Surrogate-model predictions

[ML-HSE] tetragonal germanium(IV) oxide, defect pair of a substitutional Be impurity at the Ge site and a substitutional Ca impurity at the Ge site: binding energy (positive if they attract) (Be_Ge(0) + Ca_Ge(+1) → Be_Ge–Ca_Ge(+1)) = 1.99 eV
[surrogate HSE] diamond (carbon), defect pair of interstitial C and the O interstitial (remark: shallow levels aren't counted): transition level above valence band (-1/-2) = 5.03 eV
[ML-estimated r²SCAN] CoSi2 (Fm-3m), F migration by the vacancy mechanism, fluorite-type, on Si's site, paired with a vacancy of Si: migration barrier = 1.75 eV
[ML-HSE] monoclinic hafnium zirconate (Pc, no. 7), defect pair of a substitutional W impurity at the Zr site and a substitutional Y impurity at the Hf site, ordered alloy: binding energy (positive if they attract) (Fermi level at the conduction band's bottom) = -0.32 eV
[estimated HSE] 4H-carborundum, defect pair of a substitutional N impurity at the C site and a substitutional Te impurity at the Si site: binding energy (positive if they attract) (N_C(+1) + Te_Si(+2) → N_C–Te_Si(+3)) = -1.49 eV
[estimated HSE] alpha-aluminum(III) oxide, defect pair of the O vacancy and the Cr interstitial (remark: shallow levels aren't counted): transition level above valence band (0/-1) = 6.87 eV
[estimated HSE] cubic yttrium sesquioxide, defect pair of the Y vacancy and the Ni interstitial: binding energy (positive if they attract) (v_Y(-3) + Ni_i(0) → v_Y–Ni_i(-3)) = 1.23 eV
[ML-predicted HSE] bixbyite diindium trioxide, defect pair of a substitutional P impurity at the O site and interstitial O: binding energy (positive if they attract) (between neutral defects) = 1.98 eV